Rough figures, taken from calculations and perturbed at random

monoclinic HfO2, Ca_Hf–Mg_Hf by approximate DFT-HSE06 (remark: Ca_Hf–Mg_Hf(-4) may not be converged) => binding energy (positive if they attract) (Fermi level at mid-gap) -0.33 eV